# A fitted model's guesses for materials that may not exist

ML-r2SCAN with HSE06 band edges run on SrZnF₄ [Cmc2₁], S_F center (remark: further charges may be stable) finished: Ec − ε(0/+1) = 4.64 eV
ML-r2SCAN with HSE06 band edges run on monoclinic In₂CaBaO₅ [P2₁/c], Tb incorporated on the In sublattice (remark: further charges may be stable; 4f levels left out) finished: Ec − ε(0/+1) = 2.58 eV
ML-r2SCAN+rVV10 with HSE06 band edges run on KI₃ (potassium triiodide) [Pnma], Hᵢ center (remark: further charges may be stable) finished: Ec − ε(0/+1) = 1.43 eV
ML-HSE06 run on Cu2CdGeTeSe3 [Cm], Ti on Cd's site (remark: further charges may be stable) finished: Ec − ε(0/+1) = 0.13 eV
ML-HSE06 run on Ba₂SrCaBe₄Se₄O₄ [P3m1], La_Ba center (remark: further charges may be stable) finished: Ec − ε(0/+1) = 0.24 eV
ML-HSE06 run on Cu₂HgSiTe₃S [Cm], vanadium replacing Cu (remark: further charges may be stable) finished: Ec − ε(0/+1) = 0.04 eV
ML-r2SCAN+rVV10 with HSE06 band edges run on BS₂ (boron disulfide) [P2₁/c], P_S center (remark: further charges may be stable) finished: Ec − ε(0/+1) = 2.87 eV
ML-DD-RSH-CAM run on C₃₂H₂₈F₆N₈O₄Mg [P1̄], V_F center (remark: further charges may be stable) finished: Ec − ε(0/+1) = 5.23 eV
ML-r2SCAN with HSE06 band edges run on AgCuHgSiSe₄ [I4̄], Mg_Cu center (remark: further charges may be stable) finished: Ec − ε(0/+1) = 0.01 eV
ML-r2SCAN+rVV10 with HSE06 band edges run on TlNdS₂ [R3̄m], P_S center (remark: further charges may be stable; 4f levels left out) finished: Ec − ε(0/+1) = 2.07 eV
ML-r2SCAN with HSE06 band edges run on Ir₂S₂O [P3̄], F_O center (remark: further charges may be stable) finished: Ec − ε(0/+1) = 0.41 eV
ML-HSE06 run on RuAl₂ [Fddd], Mg_Al center (remark: further charges may be stable) finished: Ec − ε(0/+1) = 0.86 eV